Neural-network predictions for possibly hypothetical materials (not simulated directly)

LaRh$_3$/diamond(100) Schottky contact | ML-r2SCAN | energy per unit interface area 3.82 J m⁻²
LaSi/ZnS(001) Schottky contact | ML-r2SCAN | energy per unit interface area -1.43 J m⁻²